SSeZn₂ (P-4m2, #115), magnesium-on-sulfur substitution by an ML model of the study of a defect (r2SCAN, against HSE06's band edges, with one trapped carrier's self-interaction removed) (remark: further charges may be stable) => energy of formation of the defect with the Fermi energy at the gap centre, in the growth limit that favours it 2.55 eV
BSe₃Tl₃ (P2₁/m, #11), aluminum-on-boron substitution, at the allowed chemical potentials that minimize its formation energy by ML-r2SCAN+rVV10 with HSE06 band edges (remark: further charges may be stable) => formation energy with the Fermi level at midgap 0.87 eV